Surrogate-model predictions

At the ML-estimated r2SCAN+rVV10 level, I-42d ZnCN$_2$(110) covered by Pnma HfSi(001) (remark: this method failed a lab check: work of separation) shows a work of separation per unit area of 1.13 J/m². According to ML-estimated r2SCAN+rVV10, C2/c ZnSiO$_3$(100) covered by Pm-3m YAg(111) (remark: this method failed a lab check: work of separation) has a work of separation per unit area of 3.23 J/m². At the ML-estimated r2SCAN+rVV10 level, F-43m BeTe(100) covered by Fd-3m Si(111) shows a work of separation per unit area of 1.29 J/m². At the ML-estimated r2SCAN+rVV10 level, Fm-3m Mg$_2$Sn(111) covered by P6/mmm YCu$_5$(0001) (remark: this method failed a lab check: work of separation) shows a work of separation per unit area of 2.28 J/m². According to ML-estimated r2SCAN+rVV10, Fm-3m Al(100) on I4/mmm Dy2O2Te(101) (remark: this method failed a lab check: work of separation) has a work of separation per unit area of 1.04 J/m². According to ML-estimated r2SCAN+rVV10, P-3m1 Ba$_5$Nb$_4$O$_{15}$(0001) covered by Pm-3m LaSn$_3$(111) (remark: this method failed a lab check: work of separation) has a work of separation per unit area of 0.59 J/m². At the ML-estimated r2SCAN+rVV10 level, P6$_3$/mcm Ta$_5$N$_6$(0001) covered by Pm-3m CoGa(111) shows a work of separation per unit area of 3.23 J/m². At the ML-estimated r2SCAN+rVV10 level, Fm-3m YH2(110) on P-62m TaN(10-11) shows a work of separation per unit area of 2.14 J/m². According to ML-estimated r2SCAN+rVV10, C2/m Ni$_3$Sn$_4$(001) covered by I4/mmm NbPd$_3$(001) has a work of separation per unit area of 3.34 J/m². At the ML-estimated r2SCAN+rVV10 level, P4/mmm TiAl(110) covered by I4/mmm WSi$_2$(001) shows a work of separation per unit area of 3.55 J/m². At the ML-estimated r2SCAN+rVV10 level, Pm-3m YPd3(100) on I4/mmm K2MgH4(001) (remark: this method failed a lab check: work of separation) shows a work of separation per unit area of 0.93 J/m². According to ML-estimated r2SCAN+rVV10, P4$_2$/nmc HfO$_2$(100) covered by I4$_1$/a CaMoO$_4$(001) has a work of separation per unit area of 0.92 J/m². At the ML-estimated r2SCAN+rVV10 level, F-43m GaN(110) covered by P4/mmm CoPt(100) (remark: this method failed a lab check: work of separation) shows a work of separation per unit area of 2.4 J/m². According to ML-estimated r2SCAN+rVV10, Fm-3m Ac(111) covered by C2/m NbAs$_2$(20-1) has a work of separation per unit area of 2.46 J/m². According to ML-estimated r2SCAN+rVV10, P-3m1 Hf$_2$N$_2$S(0001) covered by F-43m CdTe(111)B has a work of separation per unit area of 0.47 J/m². According to ML-estimated r2SCAN+rVV10, P-4m2 HgCdTe2(112) [zincblende (110)] on F-43m HfPdSn(100) has a work of separation per unit area of 1.42 J/m². At the ML-estimated r2SCAN+rVV10 level, Pbca ZnAs(001) covered by Pm-3m PdCu$_3$(111) (remark: this method failed a lab check: work of separation) shows a work of separation per unit area of 1.94 J/m². At the ML-estimated r2SCAN+rVV10 level, P6/mmm YSi2(10-11) on P63mc MoN(10-11) shows a work of separation per unit area of 2.84 J/m². At the ML-estimated r2SCAN+rVV10 level, Fd-3m MgIn$_2$S$_4$(100) covered by I4/mmm BaO$_2$(001) shows a work of separation per unit area of 0.4 J/m². At the ML-estimated r2SCAN+rVV10 level, Pmn2$_1$ Cu$_3$AsS$_4$(010) covered by P4/mmm PdHg(101) (remark: this method failed a lab check: work of separation) shows a work of separation per unit area of 0.96 J/m². At the ML-estimated r2SCAN+rVV10 level, P6$_3$/mmc NiSb(10-11) covered by R-3m Y$_2$C(0001) shows a work of separation per unit area of 2.71 J/m². At the ML-estimated r2SCAN+rVV10 level, P6/mmm YB2(10-11) on Fm-3m KBr(100) (remark: this method failed a lab check: work of separation) shows a work of separation per unit area of 0.45 J/m². According to ML-estimated r2SCAN+rVV10, P6$_3$/mmc AuSn(10-11) covered by Cmcm NiB(010) has a work of separation per unit area of 1.96 J/m². At the ML-estimated r2SCAN+rVV10 level, R-3m CuRhO$_2$(10-14) covered by I4$_1$/amd ScVO$_4$(100) shows a work of separation per unit area of 0.92 J/m².